Approximate values from a learned model (not calculations).

Tb2Fe(SO4)2(TeO3)2 (space group P-1)
functional: ML-r²SCAN
density: 5.23 g/cm³

Zr3Sc3Ni9Pd19 (space group Pmmm)
functional: ML-r²SCAN
resistivity times mean free path along best axis: 16.1 ×10⁻¹⁶ Ω m²

Fm-3m Al(110) on Pm-3m LaAlO3(110)
functional: ML-r2SCAN+rVV10
shortest distance across: 1.78 Å

Zn0.625Mg0.375S0.875Te0.125/ZnSe1−xTex (x = 0.0625) interface (substrate: ZnSe0.9375Te0.0625(110))
functional: ML-HSE06+SOC
predicted first layer's gap: 2.64 eV

Hg3AsI3 (space group Pm)
functional: ML-r2SCAN+rVV10
predicted least direct gap with spin-orbit coupling: 0.73 eV

cubic GaSb(110)/cubic Ca3SnO(110) heterointerface
functional: ML-r2SCAN+rVV10 with HSE06 band edges
conduction offset (film less substrate): -0.21 eV

CsTaW6S14 (space group P63)
functional: ML-r2SCAN+rVV10 shifted to the HSE06 gap
refractive index at 589 nm (across c): 3.45

NiPd3As8 (space group R-3)
functional: ML-r²SCAN
sunlight absorbed by an opaque piece: 42.0 %

ZnB3N3Te (space group P-3)
functional: ML-HSE06
electronic polarisability: 15.6 Å³ per formula unit

C21H30MnF6Sb (space group R3)
functional: ML-r2SCAN+rVV10 shifted to the HSE06 gap
birefringence at long wavelengths: 0.0177

Li7BiSe2 (space group C2/m), for T = 300 K
functional: ML-r2SCAN+rVV10
lattice thermal conductivity (c): 1.67 W/(m K)

CaNi2As (space group R-3m)
functional: ML-r²SCAN
colour CIELAB (L*): 73.8

Si8Ga2In (space group Pmna)
functional: ML-r²SCAN
interband ε2 (1.25 eV): 9.7

Sc6Ga2Al (space group P-62m)
functional: ML-r²SCAN
absorption of a small sphere in water (400 to 700 nm): 20.8 μm²/μm³

Na3Sc3SnS8 (space group R-3m)
functional: ML-r2SCAN+rVV10 shifted to the HSE06 gap
refractive index at 589 nm (across c): 2.73

Li4Mg2Ge2Pb5Se9S4 (space group Pna21)
functional: ML-r2SCAN+rVV10
electron mass (along c): 0.52 m_e